These calculated values have been blurred a little, so none is exact

Calculations on the F–N complex (F_O–N_i) in baddeleyite-type HfO2 with approximate HSE06 (remark: F_O–N_i can rearrange into a lower defect) yield an E(+4/+3) - E_VBM of 0.6 eV.

Calculations on Cl on O's site next to Hf on Al's site in α-Al2O3 (R-3c) with approximate HSE06 (remark: Cl_O–Hf_Al(0) has rearranged away from the named sites; the host may rearrange around Cl_O–Hf_Al(0); the host may rearrange around Cl_O–Hf_Al(-2)) yield an E(0/-2) - E_VBM of 7.85 eV.